Surrogate-model predictions for known or invented materials (not calculations):

Rb3BS3 in P21/c, #14 | ML-r2SCAN+rVV10 and r2SCAN | average energy of the polar longitudinal-optic modes 22 meV
In4Si2Se3S3 in P-1, #2, evaluated at temperature T = 300 K | ML-r2SCAN meta-GGA | wave-like tunneling share of κ_L in percent 32
Pm-3n Nb3Pt(100) on C2/m AlNbO4(001) | ML-r2SCAN+rVV10 with HSE06 band edges (remark: this method failed a lab check) | E_F − E_v at the interface 4.5 eV
bismuth magnesium titanate in R3, #146 | ML-r2SCAN+U | estimated smallest direct band-gap energy E_g,dir 3.4 eV
Ta5ZnSi2 in I4/mcm | ML-r2SCAN meta-GGA | lightness (L*) 77
TiCrMoMn in P4mm, #99 | ML-r2SCAN meta-GGA | MFA critical temperature T_c 1901 K
Ba3ZnFe7B3C6 in Cmcm, #63 | ML-r2SCAN meta-GGA | lowest energy among non-FM spin configurations, referenced to FM -60 meV per magnetic atom
Ca3Th7Ti4AgPt3 in R-3m, #166 | ML-r2SCAN meta-GGA | total DOS at the Fermi energy calculated with SOC 0.8 per eV per atom
Li2Sc3Cu3Se5S3 in P1, #1, evaluated at temperature T = 300 K | ML-r2SCAN meta-GGA | lattice thermal diffusivity 1.1 mm²/s
Y2Cr2O7 in P-1 | ML-r2SCAN+U shifted to the HSE06 gap | optical absorption edge at 10 μm⁻¹ (direct transitions only) 2.8 eV
Mg6ON2 (011) in Pnnm, #58 | ML-r2SCAN meta-GGA | direction-averaged surface stress (tensile positive) 0.5 N/m
Ba3CuN in Pnma, #62 | ML-r2SCAN meta-GGA | spectral width of the hyperbolic regime 0.00 eV